# Approximate values from a learned model for possibly hypothetical materials (not calculations)

We ran ML-r2SCAN+rVV10 with HSE06 band edges on ZrRu(100) on top of Zr3GeO8(001) (remark: this method failed a lab check) and found that its electron barrier height is 1.18 eV. When TbTe(100) on top of CuBS2(103) is calculated with ML-r2SCAN+rVV10 with HSE06 band edges (remark: this method failed a lab check; 4f levels left out), the electron barrier height is 1.08 eV. We ran ML-r2SCAN+rVV10 with HSE06 band edges on Ti2AlN(0001) on top of cubic C(100) (remark: this method failed a lab check) and found that its electron barrier height is 4.18 eV. When Pm-3m ScPd3(111) on P21/m PbTi3O7(001) is calculated with ML-r2SCAN+rVV10 with HSE06 band edges (remark: this method failed a lab check), the electron barrier height is 0.70 eV. We ran ML-r2SCAN+rVV10 with HSE06 band edges on NbRu(111) on top of ZnIn2Te4(100) (remark: this method failed a lab check) and found that its electron barrier height is 0.84 eV. When WN(10-10) on top of Ca2AsI(10-14) is calculated with ML-r2SCAN+rVV10 with HSE06 band edges (remark: this method failed a lab check), the electron barrier height is 1.64 eV. We ran ML-r2SCAN+rVV10 with HSE06 band edges on TaB(010) on top of B6As(10-11) (remark: this method failed a lab check) and found that its electron barrier height is 1.45 eV. We ran ML-r2SCAN+rVV10 with HSE06 band edges on LaRh(010) on top of Gd3NbO7(010) (remark: this method failed a lab check; 4f levels left out) and found that its electron barrier height is 0.65 eV. We ran ML-r2SCAN+rVV10 with HSE06 band edges on Zr(0001) on top of CuGaS2(110) (remark: this method failed a lab check) and found that its electron barrier height is 0.68 eV. We ran ML-r2SCAN+rVV10 with HSE06 band edges on Ag(111) on top of CaZn2P2(0001) (remark: this method failed a lab check) and found that its electron barrier height is 0.91 eV. We ran ML-r2SCAN+rVV10 with HSE06 band edges on α-W(110) on top of trigonal GeO2(10-10) (remark: this method failed a lab check) and found that its electron barrier height is 1.03 eV. We ran ML-r2SCAN+rVV10 with HSE06 band edges on NbSe2(0001) on top of Li2S(111) (remark: this method failed a lab check) and found that its electron barrier height is 3.88 eV. When Mo5Si3(110) on top of La2Si2O7(001), fit 2 is calculated with ML-r2SCAN+rVV10 with HSE06 band edges (remark: this method failed a lab check), the electron barrier height is 2.89 eV. When VN(100) on top of Cu2HgGeS4(001) is calculated with ML-r2SCAN+rVV10 with HSE06 band edges (remark: this method failed a lab check), the electron barrier height is 0.01 eV. When BaNb4O6(001) on top of PS2(110) (C2/m) is calculated with ML-r2SCAN+rVV10 with HSE06 band edges (remark: this method failed a lab check), the electron barrier height is 0.45 eV. We ran ML-r2SCAN+rVV10 with HSE06 band edges on CuTe(001) on top of cubic CdSe(111)A (remark: this method failed a lab check) and found that its electron barrier height is 0.80 eV.